# Values estimated by a neural network for possibly hypothetical materials (not calculations)

Within ML-r2SCAN, the (010) surface of PbIn2S4 in P21/c (from the bulk band edges) is found to have an ionization potential (IP) of 6.3 eV. Lu2S2CN2 in P-3m1 (evaluated at temperature T = 300 K) was studied in ML-r2SCAN, where its k_L (no isotope scattering) equals 7 W/mK. Within ML-r2SCAN, Ca2CuO3 (calcium copper oxide) in Immm is found to have a G of 71 GPa. amorphous P46Al45Au9 oxide was studied in ML-r2SCAN with HSE06's shift (remark: a learned potential made the glass; this method failed a lab check), where its estimated Tauc band gap equals 5.4 eV.